Predictions of a model fitted to DFT:

With ML-hybrid DFT (HSE06), we obtain for NaBa3SbO6 (R-3c) an electronic dielectric constant of 3.52.
With ML-hybrid DFT (HSE06), we obtain for BaSr4Zr5O15 (#123) an electronic dielectric constant of 4.03.
With ML-hybrid DFT (HSE06), we obtain for Sr2BN2F (P63/mmc) an electronic dielectric constant of 3.10.
Calculations on K3Lu(PO4)2 (potassium lutetium double phosphate) (#11) with ML-hybrid DFT (HSE06) yield an electronic dielectric constant of 2.58.
Calculations on Sb5O6(PO4) (#19) with ML-hybrid DFT (HSE06) yield an electronic dielectric constant of 3.98.
With ML-r²SCAN0, we obtain for TaTl3Si2O8 (#161) an electronic dielectric constant of 3.56.
With ML-hybrid DFT (HSE06), we obtain for Rb2LiH2C2N8O (P-1) an electronic dielectric constant of 2.54.
Calculations on Sr3As4O12Cl2 (#148) with ML-DFT (r2SCAN) yield an ε∞ (r2SCAN) of 3.08.